Estimates for ideal, clean interfaces

Compound, Method, Remark, Work of interfacial separation [J m-2]
NbSi2 (10-11) [P6_222]/SrSi6N8 (010) [Imm2] interface, surrogate r2SCAN+rVV10, this method failed a lab check: work of separation, 2.25
R-3m MoB2(10-11) on Fm-3m CsF(100), surrogate r2SCAN+rVV10, this method failed a lab check: work of separation, 0.39
RbCaF3 (100) [Pm-3m]/PbSe (100) [Fm-3m] interface, surrogate r2SCAN+rVV10, -, 0.55
NbTe2 (20-1) [C2/m]/ScAlN2 (100) [Pmc2_1] [wurtzite (11-20)] interface, surrogate r2SCAN+rVV10, this method failed a lab check: work of separation, 0.75